| compound | space group | functional | remark | result |
|---|---|---|---|---|
| YF3(010) (Pnma) with a BaI2(100) (Pnma) overlayer | - | ML-r2SCAN+rVV10 with HSE06 band edges | - | valence offset (film less substrate) 4.4 eV |
| amorphous Si-Ca-Al-O (cation ratio Si:Ca:Al = 55:24:21) | - | ML-r2SCAN+rVV10 | a learned potential made the glass | Young's modulus 75 GPa |
| amorphous Zr-Si-Ga-Al-O (cation ratio Zr:Si:Ga:Al = 52:33:9:6) | - | ML-r2SCAN+rVV10 | a learned potential made the glass | density 4.2 g/cm³ |
| KCoMn2O6 | P-1, no. 2 | ML-GW (G₀W₀@r2SCAN) | - | predicted band gap 2.5 eV |